Estimates for ideal, clean interfaces

compound & theory & remark & work of separation [J/m²] \\
\hline
Pm-3m ScAl3(100) on P6/mmm MgB2(10-11) & ML-estimated r²SCAN+rVV10 & - & 2.3 \\
Ti$_3$AlC(100)/LaSb(100) interface & ML-estimated r²SCAN+rVV10 & - & 1.6 \\
SbI$_3$(01$\bar{1}$2)/Na$_2$S$_5$(011) interface & ML-estimated r²SCAN+rVV10 & - & 0.3 \\
Fm-3m Cu(100) on Fm-3m LuS(100) & ML-estimated r²SCAN+rVV10 & - & 1.8 \\
SrHg(100)/TiN(100) interface & ML-estimated r²SCAN+rVV10 & - & 1 \\
Ir$_3$Si$_4$(100)/PtGe$_2$(010) interface & ML-estimated r²SCAN+rVV10 & - & 3 \\
In(101)/NbC(110) interface & ML-estimated r²SCAN+rVV10 & this method has passed no lab check, and failed one on pairs that react & 2.3 \\
P63/mmc Na3As(10-10) on Fm-3m Na2O(111) & ML-estimated r²SCAN+rVV10 & - & 0.4 \\
ZrTe$_2$(0001)/Mg$_3$Sb$_2$(10$\bar{1}$1) interface & ML-estimated r²SCAN+rVV10 & this method failed a lab check: work of separation & 0.4 \\
La$_2$O$_2$S(0001)/PbBr$_2$(100) interface & ML-estimated r²SCAN+rVV10 & - & 0.3 \\